ML-r2SCAN shifted to the HSE06 gap predicts that Zr$_{2}$ThCa$_{3}$F$_{18}$ (C2/c) has a direct absorption onset at α = 10 μm⁻¹ of 8.98 eV. ML-r2SCAN+rVV10 shifted to the HSE06 gap gives USrRb$_{2}$Se$_{4}$ (P2/m) a direct absorption onset at α = 10 μm⁻¹ of 3.52 eV. ML-r2SCAN+rVV10 shifted to the HSE06 gap gives VCs$_{3}$Te$_{2}$S$_{2}$ (Pnma) a direct absorption onset at α = 10 μm⁻¹ of 2.24 eV. ML-r2SCAN+rVV10 shifted to the HSE06 gap gives C$_{6}$H$_{8}$CdClO$_{3}$V (C2/c) a direct absorption onset at α = 10 μm⁻¹ of 4.39 eV.